The numbers that follow are not calculations or measurements: all are machine-learned estimates of what the specified method would give. Some random noise has been added.

Turning to substitutional N on the Si site where TiAl3 meets Si (111) (remark: an idealized interface), the ML-estimated r²SCAN best-site segregation energy amounts to about -2.35 eV.
In ML-estimated r²SCAN, the segregation energy (best interface site versus semiconductor bulk, negative values favour pile-up) associated with an extra Mo atom between lattice sites at an interface site in the ZrSi/Si (110) stack (remark: an idealized interface) is -2.65 eV.
If ML-estimated r²SCAN is used for Mn at an interstitial site at the boundary between Si (100) and a film of amorphous Ta0.6Si0.4O2.3 (remark: an idealized interface; a learned potential made the glass), the resulting segregation energy (dopant energy at the best interface site minus that inside the semiconductor) is -0.07 eV.
This section concerns an interstitial Co atom at an interface site in the amorphous Al0.6Ti0.4O1.7/Si (100) stack (remark: an idealized interface; a learned potential made the glass), whose segregation energy (energy change on moving the dopant from inside the semiconductor to its most stable interface site) in ML-estimated r²SCAN is -0.4 eV.
The ML-estimated r²SCAN result for the energy of segregation (dopant at the optimal interface site minus dopant in the semiconductor) of the Zn_Si substitutional defect at the buried interface of Ti5Sn3-covered Si (100) (remark: an idealized interface) is -1.9 eV.
Going by ML-estimated r²SCAN, the segregation energy (minimum dopant energy over interface sites minus its energy within the semiconductor) for Nb at an interstitial site where Mo2C meets Si (110) (remark: an idealized interface) should be -1.95 eV.
Property: interface segregation energy (referenced to the dopant inside the semiconductor, negative if the best interface site attracts it); system: an extra Sc atom between lattice sites at the interface between amorphous Hf2La2O7 and Si (100) (remark: an idealized interface; a learned potential made the glass); ML-estimated r²SCAN value: -2.5 eV.
Next is substitutional In at an interface site in the Sb (arsenic type)/Si (110) stack (remark: an idealized interface), where ML-estimated r²SCAN puts the segregation energy (dopant energy at the best interface site minus that inside the semiconductor) at -0.7 eV.
The ML-estimated r²SCAN data give the interfacial dopant segregation energy for the P_Ge substitutional defect at the junction of Ru and Ge (100) (remark: an idealized interface) as -1.5 eV.
